Estimates from a network trained on simulations for materials that may not exist

PtSe2 monolayer/Co(0001) interface by ML-r2SCAN+rVV10 with HSE06 band edges (remark: this method failed a lab check) → barrier height ΦBn 1.1 eV
monolayer SnSe on NbS2 by ML-r2SCAN+rVV10 with HSE06 band edges (remark: this method failed a lab check) → barrier height ΦBn 1.5 eV
monolayer GaSe on ZrTe2 by ML-r2SCAN+rVV10 with HSE06 band edges (remark: this method failed a lab check) → barrier height ΦBn 1.6 eV
monolayer BiOBr on Ni(100) by ML-r2SCAN+rVV10 with HSE06 band edges (remark: this method failed a lab check) → barrier height ΦBn -0.5 eV